Surrogate-model predictions for materials that may not exist (not simulated directly)

compound & theory & remark & work of adhesion W$_{ad}$ for rigid separation [J/m2] \\
\hline
crystalline ScTaN$_2$–a-HfO$_2$ interface & ML-r²SCAN & a learned potential made the glass & 2.25 \\